Task: estimate the ML-DFT (r2SCAN) result for TaZn3GaNi45Ge12 (Pmm2).
Answer: ρλ 23 ×10⁻¹⁶ Ω m²

Task: estimate the ML-DFT (r2SCAN) result for orthorhombic AgMnTiS₄ (Imma).
Answer: stiffness coefficient c66 9 GPa

Task: estimate the ML-DFT (r2SCAN) result for Ba5AgIn4 (P4/mmm).
Answer: solar absorptance αs (opaque) 38 %

Task: estimate the ML-DFT (r2SCAN) result for orthorhombic V₃AlB (Cmmm) (remark: probably metallic, and in good metals electrons carry most of the heat).
Answer: glass limit of κ_lat 1.9 W/mK

Q: What does ML-DFT (r2SCAN) give for monoclinic Zr₄Au₃Pd (Pm)?
A: The density ρ is 11 g/cm³.

Task: estimate the ML-DFT (r2SCAN) result for monoclinic CaBe₃F₈ (Cm).
Answer: largest squared electromechanical coupling coefficient for thickness vibration 4.2 %

Task: estimate the ML-DFT (r2SCAN) result for Ga2SeS2 (C2/m).
Answer: universal anisotropy 2.7

Q: What does ML-DFT (r2SCAN) give for orthorhombic Ba₃Pd₂ (Cmmm)?
A: The interband imaginary permittivity ε″ at 0.5 eV is 33.